IrGa on ZnO(0001); ML-r2SCAN with HSE06 band edges (remark: this method failed a lab check); p-type barrier height 2.71 eV
Ge (111)–TiRu interface; ML-r2SCAN with HSE06 band edges (remark: this method failed a lab check); p-type barrier height 0.12 eV
Si (111)–ScGa<sub>2</sub> interface; ML-r2SCAN with HSE06 band edges (remark: this method failed a lab check); p-type barrier height 0.88 eV
YIr2 on Ge(111); ML-r2SCAN with HSE06 band edges (remark: this method failed a lab check); p-type barrier height 0.18 eV
GaSb (110)–LuB<sub>2</sub> interface; ML-r2SCAN with HSE06 band edges (remark: this method failed a lab check); p-type barrier height 0.21 eV
Ge (111)–LaPb<sub>3</sub> interface; ML-r2SCAN with HSE06 band edges (remark: this method failed a lab check); p-type barrier height 0.20 eV
Ge (110)–ZrGa<sub>2</sub> interface; ML-r2SCAN with HSE06 band edges (remark: this method failed a lab check); p-type barrier height 0.17 eV
Ge (111)–AuSb<sub>2</sub> interface; ML-r2SCAN with HSE06 band edges (remark: this method failed a lab check); p-type barrier height -0.03 eV